interface of GaAs with In₀.₅₆₂₅Al₀.₂₅Ga₀.₁₈₇₅As₀.₁₈₇₅P₀.₈₁₂₅, strained to In₀.₃₁₂₅Ga₀.₆₈₇₅P (001) / ML-HSE06 with spin–orbit coupling (remark: this method failed a lab check) / CBO (In₀.₅₆₂₅Al₀.₂₅Ga₀.₁₈₇₅As₀.₁₈₇₅P₀.₈₁₂₅ relative to GaAs): 0.12 eV
amorphous Hf68Ta23Sc9 oxide / ML-r2SCAN+rVV10 (remark: a learned potential made the glass) / gravimetric density: 8.75 g/cm3
bcc Mo(110)/monoclinic Ga₂Se₃(010) contact, fit 2 / ML-r2SCAN+rVV10 with HSE06 band edges (remark: this method failed a lab check) / Ec − EF at the interface: 0.71 eV
non-crystalline Si₀.₄₁Zr₀.₃₅La₀.₂₄O₁.₁₀₂N₀.₅₁₉ / ML-r2SCAN+rVV10 (remark: a learned potential made the glass) / energy of formation: -2.77 eV atom⁻¹